| Compound | Symmetry | Method | Shear modulus [GPa] |
|---|---|---|---|
| hexagonal Sr5Al5Sb | P-6m2 | ML-r²SCAN | 25.4 |
| Sc4ZnC2Bi | P-6m2 | ML-r²SCAN | 50 |
| triclinic Cd3In3Se4S2Cl3 | P-1 | ML-r²SCAN+rVV10 | 12.3 |
| Cs2HgCl4 | P21212 | ML-r²SCAN+rVV10 | 5.9 |
| monoclinic Mo13O33 | C2/m | ML-r²SCAN | 56 |
| orthorhombic Sc2ZrN3 | Immm | ML-r²SCAN | 178 |
| tetragonal HfLuGe | I4/mmm | ML-r²SCAN | 55 |
| orthorhombic BaCl2·H2O | Pnma | ML-r²SCAN | 12.2 |
| SnZn5O2(OH)6F4 | P1 | ML-r²SCAN+rVV10 | 30.8 |
| orthorhombic BiAgOSe | Pnma | ML-r²SCAN+rVV10 | 25.4 |
| Zn2Cd4Sn3Ge3P12 | P-1 | ML-r²SCAN | 37.5 |
| Li2BaZn2Si2 | R-3m | ML-r²SCAN+rVV10 | 40.4 |
| monoclinic ordered Cs0.5K0.5CrTe2O8 | C2/m | ML-r²SCAN+U | 53 |
| orthorhombic Co2RhZn | Cmcm | ML-r²SCAN | 70 |
| tetragonal Ni3Rh2 | I4/mmm | ML-r²SCAN | 110 |
| Sc2CuGeSb2Te6 | P1 | ML-r²SCAN+rVV10 | 22.3 |